Estimated by a model fitted to DFT

Compound; Functional; Remark; W_sep [J/m^2]
Ta(110)/B-terminated aluminium diboride-structured ScB2(0001); ML-estimated r²SCAN+rVV10; this method has passed no lab check, and failed one on pairs that react; 7.71
tetragonal IrO2(110)/tetragonal ZnIn2Te4(001); ML-estimated r²SCAN+rVV10; this method failed a lab check: work of separation; 1.38
cubic ZrN(100)/cubic Y2Ti2O7(100); ML-estimated r²SCAN+rVV10; this method failed a lab check: work of separation; 1.59
rhombohedral KLaO2(10-14)/rhombohedral MgTiO3(01-12); ML-estimated r²SCAN+rVV10; -; 1.86
cubic NbO(100)/cubic YPt2(100); ML-estimated r²SCAN+rVV10; -; 3.45
P4/nmm BaHBr(001) on I-42m Cu2CdSnTe4(001); ML-estimated r²SCAN+rVV10; -; 0.34
Fm-3m PtSn2(110) on P-3m1 Ag2F(01-11); ML-estimated r²SCAN+rVV10; -; 1.2
orthorhombic Ru2Si(010)/cubic Sr3BiN(110); ML-estimated r²SCAN+rVV10; this method failed a lab check: work of separation; 1.23